Estimates from a network trained on simulations (not calculations).

When a KxNa1−xNbO3 (x = 0.5)/BaTixGe1−xO3 (x = 0.75) heterostructure, pseudomorphic on LaAl0.75In0.25O3(001) is calculated with an ML model of a dielectric-dependent hybrid + spin-orbit coupling (remark: this method failed a lab check), the electron barrier from the first layer into the second layer is 0.50 eV.

We ran an ML model of a dielectric-dependent hybrid + spin-orbit coupling on SrHf0.25Ti0.75O3/La0.5Y0.5ScO3 on NaTa0.25Nb0.75O3(001) (remark: this method failed a lab check) and found that its electron barrier from the first layer into the second layer is 2.71 eV.

When a BiScxIn1−xO3 (x = 0.5)/SrxPb1−xZrO3 (x = 0.5) heterostructure, pseudomorphic on KTaO3(001) is calculated with an ML model of a dielectric-dependent hybrid + spin-orbit coupling (remark: this method failed a lab check), the electron barrier from the first layer into the second layer is 0.59 eV.

When a β-(InxGa1−x)2O3 (x = 0.125)/β-(AlxGa1−x)2O3 (x = 0.75) heterostructure, pseudomorphic on β-Ga2O3(001) is calculated with an ML model of a dielectric-dependent hybrid + spin-orbit coupling (remark: this method failed a lab check), the electron barrier from the first layer into the second layer is 1.42 eV.

We ran an ML model of a dielectric-dependent hybrid + spin-orbit coupling on a NaTaxNb1−xO3 (x = 0.25)/KTaO3 heterostructure, pseudomorphic on GdScO3(001) (remark: this method failed a lab check) and found that its electron barrier from the first layer into the second layer is 0.27 eV.

We ran an ML model of a dielectric-dependent hybrid + spin-orbit coupling on a Ba0.5Sr0.5Hf0.25Ti0.75O3/LaxBi1−xScO3 (x = 0.5) heterostructure, pseudomorphic on Ba0.5Ca0.5ZrO3(001) (remark: this method failed a lab check) and found that its electron barrier from the first layer into the second layer is 1.01 eV.

When a LaAlxSc1−xO3 (x = 0.75)/SrHfO3 heterostructure, pseudomorphic on NaNbO3(001) is calculated with an ML model of a dielectric-dependent hybrid + spin-orbit coupling (remark: this method failed a lab check), the electron barrier from the first layer into the second layer is -0.16 eV.

When a Sr0.5Pb0.5Zr0.5Sn0.5O3/KTaO3 heterostructure, pseudomorphic on KTaO3(001) is calculated with an ML model of a dielectric-dependent hybrid + spin-orbit coupling (remark: this method failed a lab check), the electron barrier from the first layer into the second layer is -1.20 eV.

We ran an ML model of a dielectric-dependent hybrid + spin-orbit coupling on KNbO3/Ba0.5Sr0.5TiO3 on PbZr0.25Sn0.75O3(001) (remark: this method failed a lab check) and found that its electron barrier from the first layer into the second layer is 0.40 eV.

We ran an ML model of a dielectric-dependent hybrid + spin-orbit coupling on a SrTiO3/CaTiO3 heterostructure, pseudomorphic on SrZrO3(001) (remark: this method failed a lab check) and found that its electron barrier from the first layer into the second layer is 0.07 eV.

When a LaAlxSc1−xO3 (x = 0.5)/LaGaxSc1−xO3 (x = 0.5) heterostructure, pseudomorphic on Sr0.5Ca0.5HfO3(001) is calculated with an ML model of a dielectric-dependent hybrid + spin-orbit coupling (remark: this method failed a lab check), the electron barrier from the first layer into the second layer is 0.25 eV.

We ran an ML model of a dielectric-dependent hybrid + spin-orbit coupling on a CaxPb1−xGeO3 (x = 0.5)/PbTiO3 heterostructure, pseudomorphic on KTaO3(001) (remark: this method failed a lab check) and found that its electron barrier from the first layer into the second layer is 1.13 eV.

When KTa0.5Nb0.5O3/KNbO3 on PbHf0.25Ti0.75O3(001) is calculated with an ML model of a dielectric-dependent hybrid + spin-orbit coupling (remark: this method failed a lab check), the electron barrier from the first layer into the second layer is -0.31 eV.

When a β-Al0.5In0.25Ga1.25O3/β-AlGaO3 heterostructure, pseudomorphic on β-AlGaO3(001) is calculated with an ML model of a dielectric-dependent hybrid + spin-orbit coupling (remark: this method failed a lab check), the electron barrier from the first layer into the second layer is 0.84 eV.

When a PbTiO3/BaxPb1−xTiO3 (x = 0.5) heterostructure, pseudomorphic on AgSbO3(001) is calculated with an ML model of a dielectric-dependent hybrid + spin-orbit coupling (remark: this method failed a lab check), the electron barrier from the first layer into the second layer is -0.10 eV.

When SrSnO3/NaSbO3 on GdScO3(001) is calculated with an ML model of a dielectric-dependent hybrid + spin-orbit coupling (remark: this method failed a lab check), the electron barrier from the first layer into the second layer is -1.57 eV.

When a β-(InxGa1−x)2O3 (x = 0.25)/β-(AlxIn1−x)2O3 (x = 0.75) heterostructure, pseudomorphic on β-Ga2O3(001) is calculated with an ML model of a dielectric-dependent hybrid + spin-orbit coupling (remark: this method failed a lab check), the electron barrier from the first layer into the second layer is 1.13 eV.

When a NaTaxSb1−xO3 (x = 0.25)/YInxLu1−xO3 (x = 0.5) heterostructure, pseudomorphic on SrZr0.5Sn0.5O3(001) is calculated with an ML model of a dielectric-dependent hybrid + spin-orbit coupling (remark: this method failed a lab check), the electron barrier from the first layer into the second layer is 2.95 eV.

When a CaHfO3/NaTaO3 heterostructure, pseudomorphic on SrTiO3(001) is calculated with an ML model of a dielectric-dependent hybrid + spin-orbit coupling (remark: this method failed a lab check), the electron barrier from the first layer into the second layer is -2.32 eV.

We ran an ML model of a dielectric-dependent hybrid + spin-orbit coupling on a BaHfxTi1−xO3 (x = 0.75)/SrHfxSn1−xO3 (x = 0.25) heterostructure, pseudomorphic on Ba0.5Ca0.5Zr0.25Hf0.75O3(001) (remark: this method failed a lab check) and found that its electron barrier from the first layer into the second layer is 0.33 eV.

When a β-(AlxIn1−x)2O3 (x = 0.75)/β-(AlxGa1−x)2O3 (x = 0.25) heterostructure, pseudomorphic on β-Al0.5In0.5GaO3(001) is calculated with an ML model of a dielectric-dependent hybrid + spin-orbit coupling (remark: this method failed a lab check), the electron barrier from the first layer into the second layer is -0.50 eV.

We ran an ML model of a dielectric-dependent hybrid + spin-orbit coupling on LaGaO3/Ba0.5Ca0.5Hf0.25Sn0.75O3 on CaHfO3(001) (remark: this method failed a lab check) and found that its electron barrier from the first layer into the second layer is -0.96 eV.

When a β-(AlxIn1−x)2O3 (x = 0.75)/β-Ga2O3 heterostructure, pseudomorphic on β-AlGaO3(010) is calculated with an ML model of a dielectric-dependent hybrid + spin-orbit coupling (remark: this method failed a lab check), the electron barrier from the first layer into the second layer is -0.78 eV.

We ran an ML model of a dielectric-dependent hybrid + spin-orbit coupling on a KxAg1−xNbO3 (x = 0.5)/BaxSr1−xTiO3 (x = 0.5) heterostructure, pseudomorphic on Ba0.5Ca0.5Hf0.25Sn0.75O3(001) (remark: this method failed a lab check) and found that its electron barrier from the first layer into the second layer is 0.43 eV.

When a CaSnO3/SrHfO3 heterostructure, pseudomorphic on Ca0.5Pb0.5HfO3(001) is calculated with an ML model of a dielectric-dependent hybrid + spin-orbit coupling (remark: this method failed a lab check), the electron barrier from the first layer into the second layer is 2.00 eV.

When a β-AlInxGa1−xO3 (x = 0.25)/β-Al0.75In0.5Ga0.75O3 heterostructure, pseudomorphic on β-Ga2O3(001) is calculated with an ML model of a dielectric-dependent hybrid + spin-orbit coupling (remark: this method failed a lab check), the electron barrier from the first layer into the second layer is -0.48 eV.

When a Ba0.5Ca0.5Hf0.25Sn0.75O3/CaHfxTi1−xO3 (x = 0.75) heterostructure, pseudomorphic on KNbO3(001) is calculated with an ML model of a dielectric-dependent hybrid + spin-orbit coupling (remark: this method failed a lab check), the electron barrier from the first layer into the second layer is 0.25 eV.

When a KSbO3/PbTiO3 heterostructure, pseudomorphic on CaZr0.25Hf0.75O3(001) is calculated with an ML model of a dielectric-dependent hybrid + spin-orbit coupling (remark: this method failed a lab check), the electron barrier from the first layer into the second layer is 2.25 eV.

When β-Ga2O3/β-Al1.25In0.5Ga0.25O3 on β-Al0.25Ga1.75O3(010) is calculated with an ML model of a dielectric-dependent hybrid + spin-orbit coupling (remark: this method failed a lab check), the electron barrier from the first layer into the second layer is 0.37 eV.

When a SrZrxTi1−xO3 (x = 0.25)/SrZrO3 heterostructure, pseudomorphic on LaScO3(001) is calculated with an ML model of a dielectric-dependent hybrid + spin-orbit coupling (remark: this method failed a lab check), the electron barrier from the first layer into the second layer is 1.66 eV.

We ran an ML model of a dielectric-dependent hybrid + spin-orbit coupling on a Sr0.5Pb0.5Zr0.75Ti0.25O3/SrSnO3 heterostructure, pseudomorphic on SrSnO3(001) (remark: this method failed a lab check) and found that its electron barrier from the first layer into the second layer is -0.71 eV.

When a β-Al1.25In0.5Ga0.25O3/β-(AlxGa1−x)2O3 (x = 0.25) heterostructure, pseudomorphic on β-Al0.25In0.5Ga1.25O3(010) is calculated with an ML model of a dielectric-dependent hybrid + spin-orbit coupling (remark: this method failed a lab check), the electron barrier from the first layer into the second layer is -0.06 eV.